Surrogate-model predictions

Within estimated r2SCAN+rVV10, ScPd3 (100) on a Sn (110) substrate is found to have a work of separation W_sep of 2.92 J/m2.
YB12 (110) on a CaTiO3 (100) substrate was studied in estimated r2SCAN+rVV10 (remark: this method failed a lab check: work of separation), where its work of separation W_sep equals 2 J/m2.
Im-3m K(100) on Pm-3m YPt3(100) was studied in estimated r2SCAN+rVV10, where its work of separation W_sep equals 1.75 J/m2.
Ni (111) on a Bi2Te2Se (0001) substrate was studied in estimated r2SCAN+rVV10 (remark: this method failed a lab check: work of separation), where its work of separation W_sep equals 1.46 J/m2.